Estimated by a model fitted to DFT

YPt2(110)/Th(111) junction / estimated r2SCAN+rVV10 / W_sep 3.62 J/m^2
CoGa(110)/CrB4(100) junction / estimated r2SCAN+rVV10 / W_sep 3.84 J/m^2
ZrB12(111)/AlB2(0001) junction / estimated r2SCAN+rVV10 / W_sep 4.85 J/m^2
I4/mcm Ta5Ge3(110) on P63/mmc Os(0001) / estimated r2SCAN+rVV10 / W_sep 5.12 J/m^2